Predictions of a model fitted to DFT:

ML-HSE06 run on Ag5FeSe4 in C2/m finished: predicted band-gap energy = 0.38 eV
ML-HSE06 run on Sr12Y3Te5C10 in P-43m finished: predicted band-gap energy = 0.00 eV
ML-HSE06 run on La4GaSn3 in Pmm2 finished: predicted band-gap energy = 0.00 eV
ML-HSE06 run on CaLiScS3 in P2_1/m finished: predicted band-gap energy = 2.37 eV